La8TeC7Se8 (P1) | ML-r²SCAN+SOC | spin-orbit-induced spin splitting in the conduction band 0.3 meV
Ge3Pd7RhSb3Zr (P-3m1) | ML-DFT-r2SCAN | predicted electronic band gap Eg with SOC included 0.00 eV
Cs2F6Ru (Fm-3m) | ML-r²SCAN+rVV10 and r²SCAN | stabilisation energy of the hole polaron 264 meV
Al3RhY (I4mm) | ML-DFT-r2SCAN | C33 153 GPa
InLa2Ni3Si4 (P3m1) | ML-DFT-r2SCAN | universal anisotropic index 0.29
Mg3Zn2 (Cmmm) | ML-DFT-r2SCAN | reflectivity at 650 nm 83.9 %
Co6CuGe7Ta3V3 (F-43m) | ML-DFT-r2SCAN | imaginary dielectric function ε2 (interband only) at 0.5 eV 11.8
CaPtF6 (C2/m), at 300 K | ML-DFT-r2SCAN | median mean free path of heat-carrying phonons 4.6 nm
Hf3In (I4/mmm) | ML-DFT-r2SCAN | rms band velocity at the Fermi level 3.61 ×10⁵ m/s
CdF3O7P5 (P43) | ML-r²SCAN shifted to the HSE06 gap | n (E ∥ c, λ = 589 nm) 1.68
CuGaSe3Zr (P21/m) | ML-DFT-r2SCAN | hole DOS effective mass 1.27 m_0
Hf3P9Zn4Zr2 (I41/amd) | ML-DFT-r2SCAN | imaginary dielectric function ε2 (interband only) at 3 eV 14.5
Hg2Te7Zn5 (P3) | ML-r²SCAN+rVV10 and r²SCAN | hydrostatic d coefficient magnitude 0.32 pC/N
GeMoRuW (F-43m) | ML-DFT-r2SCAN | Debye velocity 3.28 km/s
Ni4Sc21Sr8Zr3 (Cmmm) | ML-DFT-r2SCAN | imaginary dielectric function ε2 (interband only) at 1.25 eV 24.9
CaCuNiP2 (I-4m2) | ML-DFT-r2SCAN (remark: probably metallic, and in good metals electrons carry most of the heat) | lower limit of lattice thermal conductivity 1.30 W/mK
AlK5Mg4 (P4/mnc) | ML-DFT-r2SCAN | imaginary dielectric function ε2 (interband only) at 1.5 eV 8.7
BrHTl (Immm) | ML-r²SCAN+rVV10 | average phonon frequency 317 1/cm
Li2PuBr6 (P-31m) | ML-r²SCAN+rVV10 | DOS effective mass md* of the conduction band 13.5 m_0
Zr3Ti2Sb3N (P63/mcm) | ML-DFT-r2SCAN | spectral width of the indefinite-permittivity range 0.000 eV
CoGa2O6 (C2/m) | ML-DFT-r2SCAN | Weiss temperature -10 K
ScGaGe (P63/mmc) | ML-DFT-r2SCAN | ħω of the lowest plasmon 15.7 eV
Ga20Mg2Pt3Rh15Sr6Th4 (P4mm) | ML-DFT-r2SCAN | density of states at the Fermi energy 0.410 per eV per atom
Sm5AsTe4 (Immm) | ML-DFT-r2SCAN | resistivity–mean free path product (ρλ) 17.5 ×10⁻¹⁶ Ω m²
As2MgO6 (Pbcn) | ML-DFT-r2SCAN | specific heat at constant volume at 298 K 0.555 J g⁻¹ K⁻¹
KSe4TmZr (P-1) | ML-r²SCAN+rVV10 and r²SCAN | ωLO,max 258 1/cm
InLi2Se4Sn (I-42m) | ML-r²SCAN+rVV10 | imaginary dielectric function ε2 (interband only) at 3 eV 3.36
AuCuO (R-3m) | ML-r²SCAN+rVV10 | reflectivity at 550 nm 35.0 %
Y3MnPd (C2/m) | ML-DFT-r2SCAN | crystal binding energy relative to isolated atoms 4.31 eV/atom
Sn4Se3Te2 (C2/m) | ML-r²SCAN+rVV10 | lowest plasma frequency ωp 2.42 eV
Co2PtZr (Cmcm) | ML-DFT-r2SCAN | density of states at the Fermi energy 0.479 per eV per atom
K3Li2Pt6S3SbSe9 (R-3m) | ML-DFT-r2SCAN | crystal binding energy relative to isolated atoms 3.87 eV/atom